Surrogate-model predictions

Ca (111) grown on Ag (100) was studied in ML-r2SCAN+rVV10, where its work of separation equals 1.75 J/m². BiInO3 (010) grown on BaSnO3 (100) was studied in ML-r2SCAN+rVV10, where its work of separation equals 1.45 J/m². Nb (110) grown on Sr2ZnN2 (001) was studied in ML-r2SCAN+rVV10 (remark: this method failed a lab check: work of separation), where its work of separation equals 2.04 J/m². Within ML-r2SCAN+rVV10, P63/mmc BaNiO3(11-20) on Fm-3m K2PtCl6(100) is found to have a work of separation of 0.54 J/m². Within ML-r2SCAN+rVV10, cubic ZnS (110) grown on Ba2ZrO4 (001) is found to have a work of separation of 0.51 J/m². Fm-3m PbTe(110) on Pm-3m SrTiO3(110) was studied in ML-r2SCAN+rVV10, where its work of separation equals 0.51 J/m². Within ML-r2SCAN+rVV10, Bi2Ir2O7 (100) grown on TiSi2 (010) [Cmcm] is found to have a work of separation of 3.06 J/m². Within ML-r2SCAN+rVV10, Fm-3m LaMg3(110) on Cmcm VB(010) is found to have a work of separation of 2.89 J/m².